Predictions of a model fitted to DFT for materials that may not exist (not simulated directly):

Task: estimate the ML-HSE06 result for MnSe4Cl [C2/c].
Answer: estimated electronic band gap 0.1 eV

Q: What does ML-r2SCAN give for a Cd2MgPd(1 3 0) slab [Cmcm]?
A: The γ_surf is 0.9 J/m².